Neural-network predictions for real and hypothetical materials (not first-principles results):

Q: What does ML-r²SCAN give for a Ga3Ta/ZrO2 stack (remark: a learned potential made the glass)?
A: The work of adhesion Wad for rigid separation is 0.91 J/m^2.

Q: What does ML-DD-r2SCANH with spin-orbit coupling give for C16H19OP (space group Pc, monoclinic)?
A: The predicted VBM–CBM gap is 6.51 eV.

Q: What does ML-r2SCAN, quasi-harmonic to first order give for Cu4O(SeO3)3 (space group P-1)?
A: The r2SCAN-calculated average linear thermal expansivity at T = 300 K is 12.8 ×10⁻⁶ K⁻¹.

Task: estimate the ML-r2SCAN+U and HSE06 result for Cr3As4O14 (space group P-1, triclinic).
Answer: total (electronic + ionic) dielectric constant 8.1